Estimated by a model fitted to DFT

## R-3m Bi4Se3(0001) on R-3m GeSb2Te4(0001)
ML-estimated r2SCAN+rVV10 results
remark: this method failed a lab check: work of separation
ideal work of separation: 0.4 J m-2

## TiB₂ (0001) (P6/mmm) with a ZrGe (001) (Pnma) overlayer
ML-estimated r2SCAN+rVV10 results
ideal work of separation: 3.99 J m-2

## HoTl (111) (Pm3̄m) with a NbRh₃ (111) (Pm3̄m) overlayer
ML-estimated r2SCAN+rVV10 results
ideal work of separation: 3.44 J m-2

## Im-3m W(100) on F-43m BeS(100)
ML-estimated r2SCAN+rVV10 results
remark: this method failed a lab check: work of separation
ideal work of separation: 2.77 J m-2